Surrogate-model predictions

AlGaAs₂(100) [zincblende (110)] on SrSnO₃(001) | ML-predicted r2SCAN+rVV10 | work of separation 2.03 J/m²